Estimates from a network trained on simulations for possibly hypothetical materials:

- CeMgAsO (P4/nmm), 300 K: ML-r²SCAN isotopically pure lattice thermal conductivity 6.7 W/(m K)